Ni2PdP in Cmcm
functional: ML-DFT-r2SCAN
largest principal plasma frequency: 5.01 eV

Ca2Ti12CdP3O18 in Cm
functional: ML-DFT-r2SCAN
electronic density of states N(E_F) with SO coupling: 0.182 per eV per atom